Estimated by a model fitted to DFT

[ML-HSE06] diamond (C), Fe at an interstitial site adjacent to Be at an interstitial site (remark: shallow levels aren't counted): 0/-1 charge-state transition energy above the VBM = 4.8 eV
[ML-estimated HSE06] 2H-WS2 (P63/mmc), C on S's site next to Mn on W's site (remark: shallow levels aren't counted): thermodynamic charge transition level (0/-1) from the valence band = 0.71 eV
[ML-predicted HSE06] wurtzite AlN, Mo on Al's site next to interstitial K (remark: shallow levels aren't counted): 0/-1 charge-state transition energy above the VBM = 4.83 eV
[ML-estimated HSE06] 3C-SiC, single In atom replacing Si immediately neighbouring the Se-on-Si substitution (remark: shallow levels aren't counted): (+1/0) level measured from the valence band maximum = 2.11 eV
[surrogate HSE] Si, vanadium at an interstitial site paired with Mn at an interstitial site (remark: shallow levels aren't counted): transition level ε(+1/0) measured from the VBM = 0.79 eV
[surrogate HSE06] cassiterite (SnO2), Si on O's site next to interstitial Cr (remark: shallow levels aren't counted): +2/+1 level, VBM-referenced = 2.02 eV
[ML-estimated HSE06] HfO2 (Pca21), complex of Be replacing a Hf atom and a Ti atom occupying a Hf site (remark: shallow levels aren't counted): position of the +1/0 level above the VBM = 0.85 eV
[surrogate HSE06] zinc-blende GaAs, tantalum in place of one gallium atom next to a manganese atom at an interstitial site (remark: shallow levels aren't counted): energy of the +3/+2 transition above the valence band top = 0.12 eV
[ML-predicted HSE06] monoclinic ZrO2, W_Zr substitution beside I in place of one O atom (remark: shallow levels aren't counted): position of the -1/-2 level above the VBM = 4.87 eV
[ML-HSE06] rock-salt MgO, germanium substituting for magnesium paired with interstitial manganese (remark: shallow levels aren't counted): ε(+2/+1) above the valence band maximum = 3.54 eV
[ML-predicted HSE06] HfZrO4 (Pc), single W atom replacing Hf directly beside the Ti-on-Zr substitution, an ordered alloy (remark: shallow levels aren't counted): energy of the -2/-4 transition above the valence band top = 5.09 eV
[surrogate HSE06] germanium, 1NN complex of the Pd-on-Ge substitution with one Sb atom in place of a host Ge atom (remark: shallow levels aren't counted): ε(+1/0) above the valence band maximum = 0.17 eV
[estimated HSE06] quartz (SiO2) (P3221), Hf on Si's site next to Zn on Si's site (remark: shallow levels aren't counted): 0/-1 charge-state transition energy above the VBM = 2.35 eV
[ML-HSE06] 2H-MoS2 (P63/mmc), P at a site normally held by Mo immediately neighbouring Ca at a site normally held by Mo (remark: shallow levels aren't counted): ε(-1/-2) above the valence band maximum = 0.75 eV
[ML-predicted HSE06] α-Al2O3, Fe_Al-Zn_Al pair (remark: shallow levels aren't counted): +2/+1 thermodynamic level (from VBM) = 0.2 eV
[ML-HSE06] wurtzite GaN (P63mc), C on Ga's site next to Te on N's site (remark: shallow levels aren't counted): ε(+1/0) referenced to the valence band edge = 3.07 eV
[ML-estimated HSE06] hexagonal La2O3, C on La's site next to interstitial Fe (remark: shallow levels aren't counted): +2/+1 ionization level above the VBM = 2.96 eV
[ML-HSE06] sinoite (Si2N2O), F_N-Ga_O pair (remark: shallow levels aren't counted): +1/0 ionization level above the VBM = 3.23 eV
[ML-HSE06] beta-Si3N4, complex of a boron atom occupying a silicon site and zirconium substituting for silicon (remark: shallow levels aren't counted): energy of the 0/-1 transition above the valence band top = 0.91 eV
[ML-predicted HSE06] antiferrodistortive SrTiO3, Ni_Sr substitutional defect and a single Fe atom replacing Ti side by side (remark: shallow levels aren't counted): ε(0/-1) referenced to the valence band edge = 0.9 eV
[surrogate HSE06] zircon (ZrSiO4), Y_Zr substitutional defect and a single Re atom replacing Zr side by side (remark: shallow levels aren't counted): transition level above valence band (-1/-2) = 5.8 eV
[ML-estimated HSE06] hexagonal BN, O_N-Ti_B pair (remark: shallow levels aren't counted): thermodynamic charge transition level (0/-1) from the valence band = 5.33 eV
[surrogate HSE06] rutile GeO2, C at an O site paired with a F atom at an interstitial site (remark: shallow levels aren't counted): ε(-1/-2) referenced to the valence band edge = 3.37 eV
[ML-predicted HSE06] wurtzite BeO, Se atom occupying an O site beside Li at a Be site (remark: shallow levels aren't counted): transition level above valence band (0/-1) = 3.11 eV
[estimated HSE06] zinc-blende SiGe, single H interstitial with an interstitial K atom as its nearest neighbour, an ordered alloy (remark: shallow levels aren't counted): thermodynamic charge transition level (+2/0) from the valence band = 0.08 eV
[ML-estimated HSE06] hafnon, HfSiO4, nearest-neighbour pair of Na occupying one Hf site and the V_Si defect (remark: shallow levels aren't counted): 0/-1 thermodynamic level (from VBM) = 0.88 eV
[estimated HSE06] 2H-WSe2, Ta_W substitutional defect in the first coordination shell of substitutional Zn on the W site (remark: shallow levels aren't counted): ε(-2/-3) − E_V = 1.23 eV
[estimated HSE06] fluorite CaF2, nearest-neighbor pair of the fluorine vacancy and substitutional gallium on the calcium sublattice (remark: shallow levels aren't counted): transition level for +2/0 relative to the VBM = 6.38 eV